Surrogate-model predictions

monoclinic Ga2O3(100)/CaUO4(01-12) by surrogate r2SCAN+rVV10 -> separation work 0.8 J m-2
ZrB2(11-20)/Nb3S4(11-20) by surrogate r2SCAN+rVV10 -> separation work 2.05 J m-2
trigonal Si3N4(10-10)/rhombohedral LaAlO3(01-12) by surrogate r2SCAN+rVV10 -> separation work 2.87 J m-2
I41/amd In2S3(001) on Pnma MoO3(100) by surrogate r2SCAN+rVV10 -> separation work 0.35 J m-2
Li(110) on top of Ti-terminated Ti2GaC(0001) (211 MAX structure) by surrogate r2SCAN+rVV10 (remark: this method has passed no lab check, and failed one on pairs that react) -> ideal work of separation (W_sep) 2.05 J m-2
P6/mmm NdGa2(0001) on Fm-3m Cs2TeBr6(111) by surrogate r2SCAN+rVV10 (remark: this method failed a lab check: work of separation) -> separation work 1.73 J m-2
Fm-3m PbF2(110) on Pnma SrSnO3(001) by surrogate r2SCAN+rVV10 -> separation work 0.97 J m-2
CuZn(110) on top of Mo2C(110) (ζ-Fe2N structure) by surrogate r2SCAN+rVV10 (remark: this method has passed no lab check, and failed one on pairs that react) -> ideal work of separation (W_sep) 3.24 J m-2